Approximate values from a learned model for materials that may not exist (not simulated directly):

* SrHgPd3O5 (space group Cc), O migration by the vacancy mechanism, charge: -2, path: the easiest: ML-HSE06 on a learned potential's paths activation energy for migration 1.25 eV
* CrB-type BTa, migration of the B vacancy, path: the easiest: ML-r2SCAN on a learned potential's paths activation energy for migration 1.57 eV
* Ga₂S₃ (space group P2₁/c), migration of the S vacancy, ion charge: -2, path: the easiest: ML-HSE06 on a learned potential's paths activation energy for migration 1.07 eV
* Sn (space group Fm-3m), migration of the Sn vacancy, path: the easiest: ML-r2SCAN on a learned potential's paths activation energy for migration 0.17 eV
* C₃Fe₂Ti₅ (space group R-3m), migration of the Ti vacancy, path: the easiest: ML-r2SCAN on a learned potential's paths activation energy for migration 2.28 eV
* LaN (space group Fm-3m), migration of the La vacancy, ion charge: 3, path: the easiest: ML-r2SCAN on a learned potential's paths activation energy for migration 2.08 eV
* CaAuSb (space group P63/mmc), Ca migration by the vacancy mechanism, path: the easiest: ML-r2SCAN+rVV10 on a learned potential's paths activation energy for migration 1.75 eV
* Lu₂O₃ (space group Ia-3), migration of the O vacancy, ion charge: -2, path: the easiest: ML-r2SCAN on a learned potential's paths activation energy for migration 1.10 eV